These calculated values have been blurred a little, so none is exact

1. monoclinic HfO2, pair made of an indium substitutional on hafnium and a tantalum substitutional on hafnium: approximate HSE06 hybrid DFT transition level above valence band (+1/0) 0.01 eV